Properties predicted by machine learning for possibly hypothetical materials:

When a Ru(10-11) contact to single-layer α-In2Se3 (tetrahedral In down) is calculated with ML-r2SCAN+rVV10 with HSE06 band edges (remark: this method failed a lab check), the electron barrier is 0.25 eV. We ran ML-r2SCAN+rVV10 with HSE06 band edges on a ZrSiTe contact to single-layer ZrSe2 (remark: this method failed a lab check) and found that its electron barrier is 0.28 eV. When a ZrC(100) contact to single-layer WSSe (Se side down) is calculated with ML-r2SCAN+rVV10 with HSE06 band edges (remark: this method failed a lab check), the electron barrier is 0.66 eV. We ran ML-r2SCAN+rVV10 with HSE06 band edges on a NiAl(110) contact to single-layer MoSe2 (remark: this method failed a lab check) and found that its electron barrier is 0.68 eV. When monolayer WSSe (S side down) on TaN(110) is calculated with ML-r2SCAN+rVV10 with HSE06 band edges (remark: this method failed a lab check), the electron barrier is 0.46 eV. When a TiN(100) contact to single-layer WS2 is calculated with ML-r2SCAN+rVV10 with HSE06 band edges (remark: this method failed a lab check), the electron barrier is 0.12 eV. We ran ML-r2SCAN+rVV10 with HSE06 band edges on monolayer HfS2 on TiTe2 (remark: this method failed a lab check) and found that its electron barrier is 0.29 eV. When a Sb(0001) contact to single-layer WS2 is calculated with ML-r2SCAN+rVV10 with HSE06 band edges (remark: this method failed a lab check), the electron barrier is 0.40 eV. We ran ML-r2SCAN+rVV10 with HSE06 band edges on monolayer GeSe on ZrC(100) (remark: this method failed a lab check) and found that its electron barrier is 1.08 eV. We ran ML-r2SCAN+rVV10 with HSE06 band edges on monolayer MoSi2N4 on Pt3Sn(111) (remark: this method failed a lab check) and found that its electron barrier is 0.95 eV. We ran ML-r2SCAN+rVV10 with HSE06 band edges on a Ti3C2Cl2 contact to single-layer WSSe (Se side down) (remark: this method failed a lab check) and found that its electron barrier is 1.35 eV. We ran ML-r2SCAN+rVV10 with HSE06 band edges on an IrO2(110) contact to single-layer WS2 (remark: this method failed a lab check) and found that its electron barrier is 1.56 eV. We ran ML-r2SCAN+rVV10 with HSE06 band edges on a ZrTe2 contact to single-layer BiOI (remark: this method failed a lab check) and found that its electron barrier is 0.18 eV. When a Ru(11-20) contact to single-layer MoSSe (Se side down) is calculated with ML-r2SCAN+rVV10 with HSE06 band edges (remark: this method failed a lab check), the electron barrier is 1.02 eV. We ran ML-r2SCAN+rVV10 with HSE06 band edges on an Au(111) contact to single-layer MoSSe (S side down) (remark: this method failed a lab check) and found that its electron barrier is 0.44 eV. We ran ML-r2SCAN+rVV10 with HSE06 band edges on monolayer GaTe on Ti(10-11) (remark: this method failed a lab check) and found that its electron barrier is 0.97 eV. We ran ML-r2SCAN+rVV10 with HSE06 band edges on a TaN(110) contact to single-layer ZrS2 (remark: this method failed a lab check) and found that its electron barrier is 0.40 eV. We ran ML-r2SCAN+rVV10 with HSE06 band edges on an AuAl2(111) contact to single-layer antimonene (remark: this method failed a lab check) and found that its electron barrier is 0.73 eV. When monolayer InSe on Ag(110) is calculated with ML-r2SCAN+rVV10 with HSE06 band edges (remark: this method failed a lab check), the electron barrier is 0.10 eV. We ran ML-r2SCAN+rVV10 with HSE06 band edges on a Sb(0001) contact to single-layer PdS2 (remark: this method failed a lab check) and found that its electron barrier is 0.47 eV. When a ZrN(100) contact to single-layer TiS3 is calculated with ML-r2SCAN+rVV10 with HSE06 band edges (remark: this method failed a lab check), the electron barrier is 0.11 eV. We ran ML-r2SCAN+rVV10 with HSE06 band edges on a Pt(111) contact to single-layer MoSi2N4 (remark: this method failed a lab check) and found that its electron barrier is 1.39 eV. We ran ML-r2SCAN+rVV10 with HSE06 band edges on a NbC(100) contact to single-layer ZrS2 (remark: this method failed a lab check) and found that its electron barrier is 0.31 eV. When a Co(10-10) contact to single-layer WSSe (S side down) is calculated with ML-r2SCAN+rVV10 with HSE06 band edges (remark: this method failed a lab check), the electron barrier is 0.56 eV. We ran ML-r2SCAN+rVV10 with HSE06 band edges on a Tl(10-10) contact to single-layer WSSe (Se side down) (remark: this method failed a lab check) and found that its electron barrier is 0.59 eV. When monolayer PdS2 on TaN(100) is calculated with ML-r2SCAN+rVV10 with HSE06 band edges (remark: this method failed a lab check), the electron barrier is 0.97 eV. We ran ML-r2SCAN+rVV10 with HSE06 band edges on a Rh(111) contact to single-layer SnO (remark: this method failed a lab check) and found that its electron barrier is 1.81 eV. When a TiN(100) contact to single-layer α-In2Se3 (octahedral In down) is calculated with ML-r2SCAN+rVV10 with HSE06 band edges (remark: this method failed a lab check), the electron barrier is -0.55 eV. We ran ML-r2SCAN+rVV10 with HSE06 band edges on a Pt3Sn(111) contact to single-layer ZrS3 (remark: this method failed a lab check) and found that its electron barrier is 0.22 eV. When a Sc(0001) contact to single-layer WSe2 is calculated with ML-r2SCAN+rVV10 with HSE06 band edges (remark: this method failed a lab check), the electron barrier is 0.69 eV. We ran ML-r2SCAN+rVV10 with HSE06 band edges on a ZrSiTe contact to single-layer ZrNCl (remark: this method failed a lab check) and found that its electron barrier is 0.34 eV. We ran ML-r2SCAN+rVV10 with HSE06 band edges on an Ag(111) contact to single-layer GeS (remark: this method failed a lab check) and found that its electron barrier is 0.90 eV.